A fitted model's guesses for real and hypothetical materials (not calculations)

ML-r²SCAN+U run on VAgO₂ [C2/m, monoclinic] finished: ΔE to next VB (same spin) = 0.156 eV
ML-r2SCAN run on OsBaKO₄ [I4mm, tetragonal] finished: ΔE to next VB (same spin) = 0.116 eV